# Machine-learning estimates for known or invented materials (not calculations)

K9S3Sb [Cmmm, orthorhombic] / ML-DFT-r2SCAN / ε_ionic: 4.23
CaAlSnH [P3m1] / ML-DFT-r2SCAN / ε_ionic: 7.6
Nb2O12TaV3 [C2/m, monoclinic] / ML-r2SCAN+U and HSE06 / ε_ionic: 27.0
Cl7CrF2K2Mn2 [C2/c, monoclinic] / ML-r2SCAN+U and HSE06 / ε_ionic: 4.59
Ge3Mo4O12TiZn2 [P2_1, monoclinic] / ML-r2SCAN+U and HSE06 / ε_ionic: 7.9
BKMgO3 [P2_13, cubic] / ML-DFT-r2SCAN / ε_ionic: 3.56
CaLi2S4Ti [I-42m, tetragonal] / ML-DFT-r2SCAN / ε_ionic: 6.0
Cs3I9Ti2 [Cmc2_1, orthorhombic] / ML-r2SCAN+U+rVV10 and HSE06 / ε_ionic: 3.52
AcF5P2 [Immm, orthorhombic] / ML-r2SCAN and r2SCAN+rVV10 / ε_ionic: 3.43
N4OSi3Zn [P-1, triclinic] / ML-DFT-r2SCAN / ε_ionic: 4.16
HfS6Zr2 [C2/m, monoclinic] / ML-r2SCAN and r2SCAN+rVV10 / ε_ionic: 23.6
CaMn3Se4 [Pm, monoclinic] / ML-r2SCAN and r2SCAN+rVV10 / ε_ionic: 6.1
Ga6Ge3SSe2 [I-42d, tetragonal] / ML-r2SCAN and r2SCAN+rVV10 / ε_ionic: 3.53
GeIn2Se [I-42d, tetragonal] / ML-r2SCAN and r2SCAN+rVV10 / ε_ionic: 4.10
FHgNSr [Pbca, orthorhombic] / ML-DFT-r2SCAN / ε_ionic: 6.6
BiLaO8Sb2 [C2, monoclinic] / ML-DFT-r2SCAN / ε_ionic: 19.0
Bi3Fe3NiO12Ti [R3m, rhombohedral] / ML-r2SCAN+U and HSE06 / ε_ionic: 32.0
Ba3P14 [P2_1/c, monoclinic] / ML-DFT-r2SCAN / ε_ionic: 5.3
AgAl4GaS8 [P-42m, tetragonal] / ML-DFT-r2SCAN / ε_ionic: 2.64
Ba5CaO6 [C2/m] / ML-DFT-r2SCAN / ε_ionic: 49
Tm2Ge2O7 [P41212] / ML-r2SCAN and HSE06 / ε_ionic: 7.3
Ca2Mg6O13 [C2/m, monoclinic] / ML-r2SCAN+U and HSE06 / ε_ionic: 5.8
Na4Al3Ti3O12I [P-43n] / ML-DFT-r2SCAN / ε_ionic: 3.16
F8O2SrV2 [P-1, triclinic] / ML-r2SCAN and r2SCAN+rVV10 / ε_ionic: 5.1
manganese gallium selenide [P-42m, tetragonal] / ML-r2SCAN and PBEsol+U / ε_ionic: 3.03
Cd2CuInS4 [I-42m, tetragonal] / ML-DFT-r2SCAN / ε_ionic: 3.24
Al2As2O7Sr [R32, rhombohedral] / ML-DFT-r2SCAN / ε_ionic: 4.14
CdSnTe4Tl2 [I-42m, tetragonal] / ML-r2SCAN and r2SCAN+rVV10 / ε_ionic: 14.9
Ni2SrMoO6 [C2/m] / ML-DFT-r2SCAN / ε_ionic: 9.3
Ag3F8Fe [P1, triclinic] / ML-PBEsol+U / ε_ionic: 3.94
Ca3O6Pu [P2_1/c, monoclinic] / ML-r2SCAN and PBEsol+U / ε_ionic: 13.3
Ba2CaCuF14Ga2 [P-1, triclinic] / ML-r2SCAN+U and HSE06 / ε_ionic: 6.6